Compound; Space group; System; Method; Remark; Result
film of Co₂MnSi (110) (Fm3̄m) on Ag₂BaGeS₄ (110) (I4̄2m), coincidence cell 2; -; -; ML-r2SCAN+rVV10 with HSE06 band edges; this method failed a lab check; Φ_Bn 0.83 eV
Sc2OsAl; P4/mmm; -; ML-r2SCAN meta-GGA; -; incompressibility 118 GPa
Ag₅Ca₁₂Ge₂Se₅; P3̄m1, trigonal; -; ML-r2SCAN meta-GGA; -; rigidity modulus 23.7 GPa
ordered YMg₀.₇₅Zn₀.₂₅; I4, tetragonal; (310) face; ML-r2SCAN meta-GGA; -; DFT-r2SCAN adsorption energy of atomic hydrogen -1.12 eV
interface of MgS with In₀.₁₈₇₅Ga₀.₈₁₂₅As₀.₆₂₅P₀.₃₇₅, pseudomorphic on GaAs(001); -; -; ML-HSE06 with spin–orbit coupling; this method failed a lab check; VBM of MgS relative to In₀.₁₈₇₅Ga₀.₈₁₂₅As₀.₆₂₅P₀.₃₇₅ -2.32 eV
RuPtP₈F₂₄; Cmm2, orthorhombic; (201) face; ML-r2SCAN+rVV10; -; surface energy 0.09 J/m^2
a-Nb₃₂Ge₃₀S₃₈; -; -; ML-r2SCAN+rVV10; a learned potential made the glass; modulus of elasticity 80 GPa
Rb6Sr4P5H5O20; P21; at 300 K; ML-r2SCAN meta-GGA; -; phonon thermal conductivity of the isotopically pure crystal 0.74 W/(m·K)
Cs₃Ge₃Sb; R3m, rhombohedral; -; ML-HSE06 hybrid DFT; -; heat of formation -0.28 eV atom⁻¹
a-As₂₀Sb₃₉Se₄₁; -; -; ML-r2SCAN+D3; a learned potential made the glass; per-atom formation energy -0.08 eV atom⁻¹
CaZr₂O₄·3H₂O; P1̄, triclinic; -; ML-r2SCAN+rVV10; without LO-TO splitting; top zone-centre optical mode 3775 cm-1
EuH2P2O7; C2/c; -; ML-HSE06 hybrid DFT; -; estimated electronic band gap 3.00 eV
amorphous 73.4SiO₂·17.1Y₂O₃·9.5La₂O₃; -; -; ML-r2SCAN meta-GGA; a learned potential made the glass; estimated E_gap (incl. tail states) 4.59 eV
PdFeSc₄; C2/c, monoclinic; -; ML-r2SCAN meta-GGA; -; estimated electronic band gap 0.00 eV
interface of Ge with ZnTe, pseudomorphic on GaAs(110); -; -; ML-HSE06 with spin–orbit coupling; this method failed a lab check; CBM of ZnTe relative to Ge 0.42 eV
BeSiAs₂; I4̄2d, tetragonal; interstitial Be diffusion, ion charge: 2, path: the easiest; ML-HSE06 on a learned potential's paths; -; diffusion barrier 0.39 eV
YSi; Cmcm; (041) surface; ML-r2SCAN+rVV10; -; E_vac − E_F 3.49 eV
Sc₂TeSe₂; Immm, orthorhombic; N substituting for Se (N_Se), growth conditions giving the lowest defect formation energy; ML-r2SCAN+rVV10 with HSE06 band edges; further charges may be stable; formation energy for E_F in the middle of the band gap 0.99 eV
BeAs2; P41212; -; ML-r2SCAN meta-GGA; -; incompressibility 71 GPa
PtSn₂ deposited on Ge (111); -; -; ML-r2SCAN meta-GGA; -; interfacial energy per unit area (γ_int) 0.61 J/m^2
GaSrGe; P6₃/mmc, hexagonal; -; ML-r2SCAN meta-GGA; -; ħω_p 3.02 eV
GaRbBaSe₃; Cmcm, orthorhombic; -; ML-r2SCAN+rVV10; -; hole effective mass m_h* 1.11 m_0
TaGa₂O₅; P1̄, triclinic; -; ML-r2SCAN meta-GGA; -; estimated electronic band gap 2.93 eV
amorphous 77PbO·18MgO·5ZrO₂; -; -; ML-r2SCAN with HSE06's shift; "a learned potential made the glass; this method failed a lab check"; estimated E_Tauc 2.69 eV